Values estimated by a neural network for materials that may not exist (not first-principles results).

When rhombohedral Hf2PS2 (R-3m) is calculated with ML-r2SCAN+rVV10, the shear modulus is 33 GPa.